Learned estimates of DFT results (not simulated directly).

ML-RPBE run on silver tantalum molybdenum nitride (Ag2Ta5Mo2N6) (#156), (0001) surface finished: RPBE Ead(CO) = -0.38 eV
ML-r²SCAN+rVV10 with HSE06 band edges run on KSmS2 (10-11) on a BaSe (100) substrate (remark: 4f levels left out) finished: VBO (KSmS2 relative to BaSe) = -0.64 eV
ML-r²SCAN+rVV10 run on single-layer WS2 on a TiSe2 electrode finished: rigid work of separation = 0.28 J/m²
ML-r²SCAN+rVV10 run on rubidium mercury bromide (RbHgBr3) (#29) finished: electron band mass = 0.47 m0
ML-r2SCAN meta-GGA run on Cs2H20C13BrClO4 (P-1) finished: high-frequency relative permittivity = 2.51
ML-r²SCAN+rVV10 run on amorphous Hf–Ta–Zr–O (17.5 at.% Hf, 8.9 at.% Ta, 5.4 at.% Zr and 68.2 at.% O) (remark: a learned potential made the glass) finished: formation energy = -3.51 eV per atom
ML-RPBE run on Ir3Ga (P4/mbm), (111) surface finished: DFT-RPBE adsorption energy E_ads of Cl = -0.68 eV
ML-r2SCAN meta-GGA run on amorphous Sn–In–Zn–O (16 at.% Sn, 11.7 at.% In, 11.3 at.% Zn and 60.9 at.% O) (remark: a learned potential made the glass) finished: DC dielectric constant = 15.2
an ML model of a learned potential run on amorphous Si–Mg–Sc–O–N (21.1 at.% Si, 15.9 at.% Mg, 2.8 at.% Sc, 56 at.% O and 4.2 at.% N) finished: mass density = 2.70 g cm⁻³
ML-r2SCAN meta-GGA run on SiGe (001)–RhBi interface finished: areal energy density of the interface = -0.28 J/m²
ML-HSE06 hybrid DFT run on YSb3Te6 (P21/m), (10-1) surface, from the bulk band edges finished: ionization potential = 4.75 eV
ML-r2SCAN meta-GGA run on amorphous MoWTa (atomic ratio Mo:W:Ta = 75:18:7) (remark: a learned potential made the glass; the modulus is about 15% above a fully relaxed glass's) finished: modulus of elasticity = 177 GPa
ML-r²SCAN+rVV10 and HSE06 run on H29C26SN5O6 (#8) finished: high-frequency relative permittivity = 2.86
an ML model of the study of a defect (r²SCAN+rVV10, against HSE06's band edges) run on tungsten diselenide (WSe2) (#194), interstitial In atom (In_i) (remark: further charges may be stable) finished: defect formation energy at mid-gap under the most favorable growth conditions = 3.59 eV
ML-r2SCAN meta-GGA run on Ba3GeO5 (#140), Ba and Ge on each other's sites, charge: 0 finished: total energy change on exchanging the positions of two nearby atoms = 6.21 eV
ML-r2SCAN meta-GGA run on ZnTe (110)–NbAu2 interface finished: areal energy density of the interface = 1.11 J/m²